Machine-learning estimates, not calculations

According to surrogate HSE06, Ta on Al's site next to W on Al's site in α-Al2O3 has a complex binding energy with E_F at the conduction band's bottom of 0.76 eV.
According to surrogate HSE06, B on the Si site next to a Sr atom occupying a Si site in α-quartz SiO2 (remark: shallow levels aren't counted) has a location of ε(+2/+1) above the valence band edge of 0.15 eV.